Predictions of a model fitted to DFT for known or invented materials (not first-principles results)

Calculations on a-La–Zr–O (36.7 at.% La, 2.8 at.% Zr and 60.6 at.% O) with ML-r²SCAN with HSE06's shift (remark: a learned potential made the glass; this method failed a lab check) yield a predicted Tauc gap of 4.9 eV.